Approximate values from a learned model for known or invented materials (not first-principles results).

With an ML model of a dielectric-dependent hybrid + spin-orbit coupling, we obtain for the β-Al<sub>0.25</sub>In<sub>0.5</sub>Ga<sub>1.25</sub>O<sub>3</sub>–β-AlIn<sub>0.5</sub>Ga<sub>0.5</sub>O<sub>3</sub> heterointerface grown on β-Al<sub>0.5</sub>In<sub>0.25</sub>Ga<sub>1.25</sub>O<sub>3</sub>(−201) (remark: this method failed a lab check) an E<sub>c</sub>(second layer) - E<sub>c</sub>(first layer) of 0.32 eV.
With an ML model of a dielectric-dependent hybrid + spin-orbit coupling, we obtain for LaInO3/Sr0.5Pb0.5HfO3 on PrScO3(001) (remark: this method failed a lab check) an E<sub>c</sub>(second layer) - E<sub>c</sub>(first layer) of -0.32 eV.
With an ML model of a dielectric-dependent hybrid + spin-orbit coupling, we obtain for the PbZrO<sub>3</sub>–LaScO<sub>3</sub> heterointerface grown on NdScO<sub>3</sub>(001) (remark: this method failed a lab check) an E<sub>c</sub>(second layer) - E<sub>c</sub>(first layer) of 2.02 eV.
With an ML model of a dielectric-dependent hybrid + spin-orbit coupling, we obtain for the Y<sub>0.5</sub>Bi<sub>0.5</sub>Al<sub>0.25</sub>In<sub>0.75</sub>O<sub>3</sub>–K<sub>0.5</sub>Na<sub>0.5</sub>TaO<sub>3</sub> heterointerface grown on SrTiO<sub>3</sub>(001) (remark: this method failed a lab check) an E<sub>c</sub>(second layer) - E<sub>c</sub>(first layer) of -1.16 eV.